formula	symmetry	system	method	remark	result
Sm4MnCu6Al6	Im-3m	-	ML-r2SCAN, quasi-harmonic to first order	-	r2SCAN-calculated average linear thermal expansivity at room temperature 13.8 ppm/°C
Zn2Fe3N3	P63/mmc	(11-22) surface	ML-r2SCAN meta-GGA	-	surface energy 1.15 J/m^2
O₉PbScSi₃Tl	P-1	(010)-oriented surface	ML-r2SCAN meta-GGA	-	ionization potential (IP) 6.11 eV
a-Te-Bi-Zn (15 at.% Bi and 10 at.% Zn, balance Te)	-	-	ML-r2SCAN with HSE06's shift	a learned potential made the glass; this method failed a lab check	estimated E_Tauc 0.70 eV